This document contains no calculations or measurements, only machine-learned estimates of what each named method would give. Some random noise has been added.

The defect-pair binding energy obtained with surrogate HSE06 for one S atom in an interstitial position immediately neighbouring Pt occupying one Si site in SiGe (remark: all defects neutral) is 0.5 eV.
Surrogate HSE06 | the O interstitial added to a single P2V defect in Si | attachment energy (one extra neutral interstitial joining a neutral cluster, positive if bound) | 2.4 eV
The defect-pair binding energy for the nearest-neighbour pair of a vacancy left by a missing Al atom and one Se atom in place of a host As atom in zinc-blende AlAs (remark: all defects neutral), according to surrogate HSE06, is 2.76 eV.
Estimated relaxed work of separation (impurity left on the energetically preferred surface) for Zn(0001) in contact with LaScO3(100) (orthorhombic perovskite structure) across an interface containing 7.3 O atoms per square nanometre (remark: this method failed a lab check: a work of adhesion's change between two substrates) (surrogate r2SCAN+rVV10): about 1.5 J/m².
The surrogate r2SCAN segregation energy for the H interstitial at the interface between YGa2 and Si(001) (remark: an idealized interface) is -0.9 eV.
If surrogate r2SCAN is used for an interstitial Al atom at the junction of amorphous ScTaO4 and Si(001) (remark: an idealized interface; a learned potential made the glass), the resulting dopant segregation energy is about -2.18 eV.
[surrogate HSE06] The binding energy for Cl at an interstitial site adjacent to substitutional P in germanium (remark: all defects neutral) is about 0.0 eV.
Note on a cluster of two Te substituted next to a vacancy in silicon with one Na atom in an interstitial position attached (remark: all defects neutral): stepwise interstitial binding energy with surrogate HSE06 is 1.5 eV.
With surrogate r2SCAN, the segregation energy (final minus initial energy as the dopant leaves the semiconductor interior for the best interface site) for N substituting for Si at the buried interface of Ca (fcc)-covered Si(111) (remark: an idealized interface) is -1.3 eV.
The table lists the surrogate HSE06 binding energy (separated minus paired, all defects neutral) for the first-neighbour pair formed by substitutional Re on the Si site and Bi at a site normally held by Si in silicon as 1.0 eV.
Checked the surrogate r2SCAN relaxed work of separation (cost per unit area of detaching the film, with the impurity on the more favourable face) for the Pd(001)-on-RuO2(101) (rutile structure) interface carrying C at 2.1 atoms per nm² (remark: not checked against measurements) and got 1.41 J/m2.
The predicted neutral-pair binding energy for bixbyite In2O3 containing one Ag atom in an interstitial position and one Se atom in place of a host O atom as nearest neighbours, using surrogate HSE06, is 0.4 eV.
With the surrogate HSE06 functional, the defect binding energy (pair and separate parts all uncharged, positive means bound) for Sn occupying one Si site adjacent to the Y-on-Si substitution in SiGe, ordered as zinc blende (the real alloy is random) works out to 0.0 eV.
